ML-r²SCAN+D3 predicts that a-Si9As11Te37Se43 (at.%) (remark: a learned potential made the glass) has a formation energy of 0.0 eV/atom.
ML-r²SCAN predicts that amorphous Si47Al35Mg18 oxide (remark: a learned potential made the glass) has a formation energy of -3.0 eV/atom.
ML-r²SCAN gives a-Si0.6La0.34Ti0.06O0.92N0.61 (remark: a learned potential made the glass) a formation energy of -2.4 eV/atom.
ML-r²SCAN+D3 gives amorphous Si24Ge21Te23S32 (remark: a learned potential made the glass) a formation energy of -0.2 eV/atom.
ML-r²SCAN gives a-SiO2–MgO (93 mol% SiO2, 7 mol% MgO) (remark: a learned potential made the glass) a formation energy of -2.9 eV/atom.
ML-r²SCAN predicts that amorphous Si53Ta41Y6 oxynitride with 6% N (remark: a learned potential made the glass) has a formation energy of -2.8 eV/atom.
ML-r²SCAN predicts that a-Sr0.57Si0.35Y0.08O1.01N0.25 (remark: a learned potential made the glass) has a formation energy of -2.8 eV/atom.
ML-r²SCAN+D3 gives a-Ge84As16 (at.%) (remark: a learned potential made the glass) a formation energy of -0.1 eV/atom.